Estimates only: a machine-learned model predicted what each named method would give, and no value below is a calculation or measurement. Some random noise has been added.

We consider an interstitial chromium atom at the buried interface of TaB2-covered Si(001) (remark: an idealized interface), for which the ML-predicted r²SCAN interface segregation energy (lowest-energy interface site minus semiconductor bulk site) is -2.4 eV.
Checked the ML-predicted r²SCAN segregation energy per dopant atom for interstitial iron at the Hf2Pd/Si(001) interface (remark: an idealized interface) and got -3.0 eV.
Evaluating the segregation energy (energy change on moving the dopant from inside the semiconductor to its most stable interface site) for an interface between Lu3Si5 (AlB2 type with ordered vacancies) and Ge(111) containing interstitial gold (remark: an idealized interface) with ML-predicted r²SCAN gives about -3.18 eV.
For a single silver interstitial at the interface that Si(001) forms with a-Zr0.9Al0.1O1.95 (remark: an idealized interface; a learned potential made the glass), we find the ML-predicted r²SCAN interface segregation energy (lowest-energy interface site minus semiconductor bulk site) to be -0.8 eV.
If ML-predicted r²SCAN is used for interstitial copper at the interface between TiGe2 and SiGe(001) (remark: an idealized interface), the resulting interface segregation energy (referenced to the dopant inside the semiconductor, negative if the best interface site attracts it) is -1.91 eV.
Result for one palladium atom in an interstitial position at the interface that Si(111) forms with YGa (remark: an idealized interface), ML-predicted r²SCAN level, segregation energy per dopant atom: -3.7 eV.
Entry for the a-HfTiO4/Si(001) heterointerface hosting sodium at an interstitial site (remark: an idealized interface; a learned potential made the glass): ML-predicted r²SCAN interface segregation energy (referenced to the dopant inside the semiconductor, negative if the best interface site attracts it) = -3.9 eV.
ML-predicted r²SCAN puts the best-site segregation energy (interface minus semiconductor interior) for the Ti3Cu4 (relaxed from COD 1525233)/Si(001) heterointerface hosting a single gallium atom replacing Si (remark: an idealized interface) at -0.88 eV.
Applied to aluminum occupying one Si site located at the Si(001)/Rh2Ge boundary (remark: an idealized interface), ML-predicted r²SCAN gives the solute segregation energy (energy with the dopant at its preferred interface site less that with it in the semiconductor) as -1.9 eV.
For the best-site segregation energy (interface minus semiconductor interior) of ScRh3 on Si(110) with an interstitial hafnium atom at the interface (remark: an idealized interface), ML-predicted r²SCAN yields -4.6 eV.
Modelling the ScAl3/SiGe(001) heterointerface hosting boron substituting for Si (remark: an idealized interface) with ML-predicted r²SCAN, one finds that the interface segregation energy (referenced to the dopant inside the semiconductor, negative if the best interface site attracts it) is -0.3 eV.
For substitutional indium on the Si site at the interface that Si(110) forms with Au2Ga (remark: an idealized interface), we find the ML-predicted r²SCAN dopant segregation energy (best interface site relative to the semiconductor interior, negative if the interface is preferred) to be -1.1 eV.
Checked the ML-predicted r²SCAN interfacial segregation energy for the tellurium-on-Ge substitution at the junction of TiSi2 and Ge(110) (remark: an idealized interface) and got -2.5 eV.
Next is the NiGe/Ge(111) interface with zinc at an interstitial site (remark: an idealized interface), where ML-predicted r²SCAN puts the segregation energy (minimum dopant energy over interface sites minus its energy within the semiconductor) at -2.4 eV.
